# Output of a DFT surrogate for known or invented materials (not simulated directly)

When Al and S on each other's sites in AlS [P-421c] (charge: 0) is calculated with ML-r2SCAN+rVV10, the E_f (close antisite pair) is 5.1 eV.
When a single O ↔ V site swap in triclinic V9O22 [P1, triclinic] (charge: 0) is calculated with ML-r2SCAN+U, the E_f (close antisite pair) is 4.2 eV.